1. Nb4Rh (C2/m), (510) surface: ML-r²SCAN E_surf 2.33 J m⁻²